Predictions of a model fitted to DFT for materials that may not exist (not first-principles results):

ML-DFT-r2SCAN predicts that a dilute Sb solute in Ir in Fm-3m has an E_sol relative to the pure solute element of 1.3 eV.
ML-DFT-r2SCAN predicts that glassy zirconium germanium oxide (Ge/(Zr+Ge) = 0.06) (remark: a learned potential made the glass) has a DC dielectric constant of 23.
ML-DFT-r2SCAN gives Zr₇Ti₆Nb₃In₃C₁₁ in Cmmm, No. 65 an unscreened plasma frequency of 2.5 eV.
ML-DFT-r2SCAN gives Ti₆CrAgPd₅Pt₉ in Cm, No. 8 (remark: without LO-TO splitting) an ω_max(Γ) of 261 1/cm.
ML-DFT-r2SCAN gives Ba₃NdCuB₇PbO₁₇ in P4bm, No. 100 a modulus of elasticity in shear of 36 GPa.
ML-r2SCAN+rVV10 predicts that Nb₂Se₃(101̄) on a tantalum diboride (101̄2) substrate (remark: this method failed a lab check) has a separation work of 1.6 J m⁻².
ML-DFT-r2SCAN predicts that Rb2KPuSe4 in P63 has an effective mass of electrons of 10 mₑ.
ML-DFT-r2SCAN predicts that samarium iron scandium sulfide (Sm₃FeScS₇) in P6₃, No. 173 (temperature: 300 K) has a lattice thermal conductivity κ_l in the absence of isotopic disorder of 1.0 W m⁻¹ K⁻¹.
an ML model of a learned potential predicts that melt-quenched amorphous Ga₀.₈₅Sb₀.₁₅ has a mass per unit volume of 5.0 g/cc.
ML-r2SCAN with HSE06 band edges gives the α-Ga₂O₃(0001)–nickel monosilicide interface (remark: this method failed a lab check) a φ_Bn of 0.4 eV.
ML-DFT-HSE06 gives Rb8Hg4AlVSi2Te16 in P-42m a predicted E_g of 1.2 eV.
ML-DFT-r2SCAN predicts that Co₃NiPd₄ intermetallic in P4/mmm, No. 123 has a modulus of elasticity in shear of 74 GPa.